Surrogate-model predictions for possibly hypothetical materials (not simulated directly).

| Crystal | Functional | Remark | Density [g/cm³] |
|---|---|---|---|
| amorphous magnesium oxynitride (MgO0.4N0.4) | ML-r2SCAN+rVV10 | a learned potential made the glass | 2.76 |